These calculated values have been blurred a little, so none is exact

approximate HSE06 predicts that interstitial F as a nearest neighbour of the Ga-on-Si substitution in silicon has a binding energy (Fermi level at the valence band's top) of 0.93 eV.
approximate HSE06 predicts that a complex of Ba substituting for Hf and C at an O site in baddeleyite-type HfO2 (remark: the host may rearrange around Ba_Hf–C_O(+4); Ba_Hf–C_O(+4) may not be converged) has a ε(+4/+2) above the valence band maximum of 2.41 eV.
approximate HSE06 predicts that a vacant Al site directly beside substitutional Cl on the O site in α-Al2O3 (remark: Cl_O–v_Al can rearrange into a lower defect) has a -1/-2 charge-state transition energy above the VBM of 1.71 eV.